Estimates, from a fitted model

For each compound: ML-estimated bandgap [eV]; ML-estimated shear modulus [GPa]; ML-estimated thermal conductivity λ [W/(m K)]
Zr₃P₂O₉: 4.63 53 4.03
FeSbH9C3Cl3 [Pnma]: 2.81 6.6 1.40
Ge₀.₂Pb₀.₁₇Te₀.₈₃Se₀.₈: 0.83 15 0.52
BaPNO2: 5.49 37 3.13
CsMnBr₂Cl: 4.55 7.4 0.65
In₀.₉Ga₀.₁As: 0.48 30 8.8
Rb₂Zn₂(SO₄)₃: 6.37 20 1.35
Rb2PbI6: 1.70 5.2 0.348
Y₀.₀₅Sc₀.₉₅N: 1.26 160 14.4
Yb2Ti1.94Sn0.06O7: 3.48 100 2.57
SeI₄: 1.20 5.3 0.62
AgS₂: 1.63 17 9.1
SrTi0.98Zr0.02O3: 3.21 110 8.7
barium orthogermanate: 5.10 34 2.17
Eu₀.₈Gd₀.₂NbO₄: 4.38 63 3.23
Sc2Se3: 1.52 34 2.88